Learned estimates of DFT results (not calculations):

TiIr on GaSb(110) was studied in ML-r2SCAN, where its interface energy E_int equals 0.7 J/m^2.